Estimates, from a fitted model

For each compound: ML-estimated energy gap [eV]; ML-estimated formation enthalpy [eV/atom]; ML-estimated atomic volume [Å^3]; ML-estimated electronic dielectric constant
Sn0.16Cd0.84O: 2.4 -1.34 13.6 5.4
Fe0.4Ca0.6ZnMo3O8: 1.1 -2.12 11.3 5.9
Cd0.85Zn0.15O: 2.5 -1.39 12.6 5.1
Rb2AlSF3O4: 7.7 -2.72 15.2 2.1
GdCrN3: 1.1 -0.96 11.8 10
HgCr0.3Mo0.7O4: 3.0 -1.42 14.0 4.8
Eu2Ba3W3O15: 3.7 -3.02 14.7 4.0
RbB0.98N0.02O2: 5.2 -2.48 15.9 2.2